| compound | symmetry | method | α_h |
|---|---|---|---|
| Zn₃Mg₃Se₅S | Pnnm, no. 58 | ML-r²SCAN+rVV10 and r²SCAN | 1.6 |
| Ti₂Ca₇Ge₄N₁₀ | P2₁, no. 4 | ML-r²SCAN+rVV10 and r²SCAN | 1.7 |
| tellurium trioxide | P2₁/c, no. 14 | ML-r2SCAN | 5 |
| LaCsO₂ | C2/c, no. 15 | ML-r2SCAN | 6 |
| Ca3MoO6 | P21/c | ML-r2SCAN | 6 |
| Cu₃Tb₇Te₁₂ | P31m, no. 157 | ML-r2SCAN | 0.7 |
| Ti₃SrNa₂Ca₂O₁₂ | P1, no. 1 | ML-r2SCAN | 5 |
| InCr3As4 | P-43m | ML-r2SCAN | 0.27 |
| Y2Se2S | Cmc21 | ML-r²SCAN+rVV10 and r²SCAN | 1.5 |
| TiPdSn | Cm | ML-r2SCAN | 0.23 |
| Sr₄Te₃Se | P2/c, no. 13 | ML-r²SCAN+rVV10 and r²SCAN | 1.7 |
| CrBi₂O₆ | Pca2₁, no. 29 | ML-r2SCAN | 6 |
| RuY₂NdO₈ | P2₁2₁2₁, no. 19 | ML-r2SCAN | 4 |
| NbBa₃RbO₆ | R3̄c, no. 167 | ML-r2SCAN | 7 |
| bismuth tetroxide | C2/c, no. 15 | ML-r2SCAN | 3 |
| CrFrO₃Br | P2₁/c, no. 14 | ML-r2SCAN | 16 |